ML-r2SCAN gives orthorhombic Na₂BeBr₄ in Pnma (at a temperature of 300 K) a phononic part of the thermal conductivity of 0.78 W/m·K.